## Ag2MgSnSe4 in I-4
ML-r2SCAN+rVV10 results
vib. free energy (50 K): 23.4 meV per atom

## monoclinic YP₅ (yttrium pentaphosphide) in #11
ML-r2SCAN meta-GGA results
vib. free energy (50 K): 51.2 meV per atom

## orthorhombic K₂Li₁₄Mn₃O₁₄ in #71
ML-r2SCAN meta-GGA results
vib. free energy (50 K): 76.5 meV per atom

## KSr2BiTi4O12 in Pmm2
ML-r2SCAN meta-GGA results
vib. free energy (50 K): 60.0 meV per atom